Compound  Symmetry  Functional  Predicted band gap [eV]
Sc₃La  Pnma  ML-r²SCAN  0.00
MgSn₂GeTe₄  P2/m  ML-r2SCAN+rVV10  0.00
SrWNi2  Cmcm  ML-r²SCAN  0.00
Li₄W₃Cl₂F₁₈  P-4  ML-r2SCAN+U  2.28